Nominal ML-estimated fundamental band gap of RbGaI3: 2.4 electronvolts
The room-temperature ML-estimated Young's modulus E of RhB2 [P6/mmm] is 284 GPa.